A fitted model's guesses for real and hypothetical materials (not first-principles results):

Compound; Symmetry; Theory; Shear modulus [GPa]
NbO2(OLi); #14; ML-r2SCAN; 53
Cs2AcF5; #62; ML-r2SCAN; 13.4
PbZrO3; #99; ML-r2SCAN; 50
ScMnSi2; #59; ML-PBEsol; 89